Estimated by a model fitted to DFT

Au(i), q = +1 in ZrO2 (P21/c) (monoclinic) was studied in ML-predicted r2SCAN, where its migration enthalpy equals 2.27 eV.
The +2 state of interstitially diffusing C in GeO2 (rutile) was studied in ML-HSE06, where its migration barrier equals 1.77 eV.
Within ML-HSE06, the Cu_Si-V_Si pair in charge state +1 in Si (Fd-3m) (diamond-cubic) is found to have a kinetic barrier to long-range diffusion of 1.15 eV.
Within estimated r2SCAN, Si atom at an interstitial site, q = 0 in BAs (zinc-blende) is found to have a migration energy of 1.33 eV.
Ge on interstitial sites, q = +4 in CdTe (zinc-blende) was studied in ML-estimated HSE06, where its rate-limiting migration barrier equals 1.29 eV.
Zn_int, q = +2 in β-Si3N4 was studied in surrogate r2SCAN, where its long-range migration barrier equals 0.03 eV.
Within ML-predicted r2SCAN, interstitial hafnium diffusion in Ge (Fd-3m) (diamond-cubic, charge +1) is found to have a migration barrier of 1.82 eV.
Within ML-estimated HSE06, diffusing As interstitials with charge +1 in garnet Y3Al5O12 is found to have a migration barrier of 0.84 eV.
Within ML-r2SCAN, vacancy-assisted Mn on N sites (with V_N) in ZrN (Fm-3m) (rock-salt) is found to have a migration energy of 3.89 eV.
Within surrogate r2SCAN, Ta migration by the vacancy mechanism in ZnSe (F-43m) (zinc-blende, on Zn's site, paired with a vacancy of Zn, charge +1) is found to have a migration enthalpy of 1.7 eV.
Within ML-r2SCAN, the Se_O–V_O complex in charge state +2 in TiO2 (I41/amd) (anatase) is found to have a long-range migration barrier of 2.14 eV.
Tellurium hopping via vacancies in SrTiO3 (I4/mcm) (tetragonal, on O's site, paired with a vacancy of O, charge +2) was studied in ML-predicted r2SCAN, where its migration energy equals 1.53 eV.